Estimated by a model fitted to DFT

| compound | space group | case | method | remark | result |
|---|---|---|---|---|---|
| β-gallia | C2/m, monoclinic | pair made of N at the O position and Re at the Ga position | ML-HSE | - | Eb (energy cost of separating the pair) for neutral defects 1.89 eV |
| monoclinic hafnium dioxide | P21/c, monoclinic | pair made of Ba at the Hf position and a native O interstitial | estimated HSE | - | Eb (energy cost of separating the pair) for neutral defects 1.6 eV |
| α-Al2O3 | R-3c | Si on O's site next to Ti on Al's site | ML-predicted HSE | shallow levels aren't counted | (+7/+5) thermodynamic transition level above the valence band edge 1.08 eV |
| wurtzite gallium(III) nitride | - | pair made of Hf at the Ga position and an interstitial F atom | ML-predicted HSE | shallow levels aren't counted | (+2/+1) thermodynamic transition level below the conduction band edge 2.99 eV |
| carbon (C) | Fd-3m, cubic | pair made of a substitutional Sn dopant and an interstitial Fe atom | surrogate HSE | - | Eb (energy cost of separating the pair) for Fermi energy at the valence band edge 0.79 eV |
| 4H-silicon carbide | - | pair made of a C antisite on the Si site and an interstitial Mn atom | surrogate HSE | - | Eb (energy cost of separating the pair) for Fermi energy at mid-gap 1.92 eV |
| alpha-quartz silicon dioxide | - | pair made of Na at the Si position and an interstitial Na atom | estimated HSE | - | Eb (energy cost of separating the pair) for Na_Si⁻³ + Na_i⁺¹ → (Na_Si-Na_i)⁻² 3.17 eV |
| tetragonal germanium oxide | - | pair made of an interstitial F atom and an interstitial vanadium atom | estimated HSE | - | Eb (energy cost of separating the pair) for F_i⁻¹ + vanadium_i⁺² → (F_i-vanadium_i)⁺¹ 1.34 eV |
| zinc-blende indium(III) phosphide | F-43m, cubic | pair made of S at the P position and Sr at the In position | surrogate HSE | - | Eb (energy cost of separating the pair) for S_P⁺¹ + Sr_In⁻¹ → (S_P-Sr_In)⁰ 0.65 eV |
| c-silicon | - | pair made of a substitutional Ag dopant and a native Si interstitial | ML-estimated HSE | - | Eb (energy cost of separating the pair) for Fermi energy at the conduction band edge 2.77 eV |
| wurtzite AlN | P63mc | S on N's site next to interstitial O | ML-estimated HSE | - | Eb (energy cost of separating the pair) for neutral defects 2.5 eV |
| β-silicon nitride | - | migration of the Zn interstitial, q=+2 | ML-estimated r²SCAN | - | migration barrier 0.06 eV |
| HZO (HfZrO4) | Pc, monoclinic | pair made of Zn at the Zr position and an interstitial F atom, ordered alloy | ML-predicted HSE | - | Eb (energy cost of separating the pair) for Zn_Zr⁰ + F_i⁺¹ → (Zn_Zr-F_i)⁺¹ 1.2 eV |
| BeO | P63mc | P migration by the interstitial mechanism, wurtzite, charge +1 | ML-estimated r²SCAN | - | migration barrier 1.61 eV |